Every entry in this file is a machine-learned estimate of what the listed functional would return, not a calculated or measured result. Some random noise has been added.

Next is the Au(111)/A-type sesquioxide-type La2O3(0001) interface with 4.3e14 F atoms per square centimetre (remark: this method failed a lab check: a work of adhesion's change between two substrates), where surrogate r2SCAN+rVV10 puts the relaxed work of separation (cost per unit area of detaching the film, with the impurity on the more favourable face) at about 1.1 J/m2.
The surrogate r2SCAN+rVV10 functional places the work of separation (relaxed, with the impurity staying on whichever surface gives the lower energy) for a layer of Ag(001) on a substrate of rutile-type MgF2(110) with 1/4 ML of O sandwiched between them (remark: this method failed a lab check: a work of adhesion's change between two substrates) at about 0.8 J/m².
The surrogate HSE06 result for the pair binding strength (energy by which the neutral pair lies below its separate neutral constituents) of SrTiO3 (I4/mcm) with one Ca atom in place of a host Sr atom sitting right next to As occupying one O site is about 0.66 eV.
The table lists the surrogate HSE06 attachment energy (one extra neutral interstitial joining a neutral cluster, positive if bound) for interstitial N held at a vacancy decorated with four C on adjacent substitutional sites in silicon as about 2.0 eV.
The entry for the ZrSi2/Si(110) heterointerface hosting a substitutional In atom (remark: an idealized interface) records the surrogate r2SCAN segregation energy (dopant energy at the best interface site minus that inside the semiconductor) as -2.00 eV.
The surrogate r2SCAN relaxed separation work (lower of the values for leaving the impurity on the film or on the substrate) for the interface between Au(111) and Mo-ended Mo3Si(001) (A15 structure) containing S at 1/2 monolayer coverage (remark: not checked against measurements) is about 0.2 J/m².
Modelling the C_i defect captured by the V_F defect in fluorite CaF2 with surrogate HSE06, one finds that the pair dissociation energy (energy needed to split the neutral pair into isolated neutral defects) is 4.8 eV.
As for a layer of Tl(0001) on a substrate of Si2N2O(110) (sinoite structure) with C impurities at 8.9e14 cm⁻² sandwiched between them (remark: not checked against measurements), the work of separation after relaxation with surrogate r2SCAN comes out at about 1.2 J/m2.
